Estimates, from a fitted model

# ML-estimated fundamental gap [eV]; ML-estimated enthalpy of formation from the elements [eV/atom]
AuCrS1.3Te0.7: 0.83, -0.47
AgLaP2S6: 2.83, -0.9
GaAs0.99N0.01: 1.31, -0.40
K2SnSeO6: 3.47, -1.6
Be2InAgS4: 2.94, -0.8
orthorhombic TmTe3Fe (Pnma, no. 62): 0.16, -0.8
Ba2.94Sr0.06Nb2CdO9: 3.72, -3.0
Zn5Ti2O4N9: 2.71, -0.80